Rough figures, taken from calculations and perturbed at random.

The impurity segregation energy (interface minus bulk Si0.75Ge0.25) for an interstitial Br atom at the Si0.75Ge0.25-on-Si(110) interface (sheet concentration of 1.19×10¹⁴ atoms/cm²) (remark: another sort of site lies lower; the alloy is an ordered stand-in), according to approximate HSE06, is about 0.0 eV.
Density functional theory with approximate r2SCAN+rVV10 with HSE06 band edges puts the conduction band offset ΔE_c (positive if lower in CaNb2O6) for a cubic ZnGa2O4(111)/orthorhombic CaNb2O6(100) stack at 0.09 eV.
Next is the nitrogen-sulfur pair (NO–SO) in monoclinic hafnium(IV) oxide (remark: N_O–S_O(+7) has rearranged away from the named sites; N_O–S_O(+7) may not be converged; a level of N_O–S_O may be missing), where approximate HSE06 puts the metastable transition level (7+/6+) above E_v at about 1.95 eV.
Modelling hydrogen in an interstitial position (H_{i}) in hexagonal lanthanum sesquioxide with approximate HSE06, one finds that the metastable acceptor level (0/-) below E_c is 3.6 eV.
